Estimated by a model fitted to DFT

Task: estimate the estimated hybrid DFT (HSE06) result for a Cl-on-O substitution neighboring an Y-on-Mg substitution in MgO (space group Fm-3m, no. 225) (remark: shallow levels aren't counted).
Answer: (2+/+) double donor level below the conduction band 0.74 eV

Q: What does ML-estimated hybrid DFT (HSE06) give for a Li-on-Zr substitution neighboring a native O interstitial in baddeleyite (ZrO2) (remark: shallow levels aren't counted)?
A: The (3−/5−) transition level below the conduction band is 2.07 eV.

Task: estimate the ML-estimated hybrid DFT (HSE06) result for a B-on-Hf substitution neighboring a N-on-O substitution in ferroelectric orthorhombic HfO2 (remark: shallow levels aren't counted).
Answer: (4−/8−) transition level below the conduction band 0 eV

Task: estimate the ML-predicted hybrid DFT (HSE06) result for a Mg-on-Sc substitution neighboring the Fe interstitial in cubic Sc2O3 (remark: shallow levels aren't counted).
Answer: (2+/+) double donor level below the conduction band 3.77 eV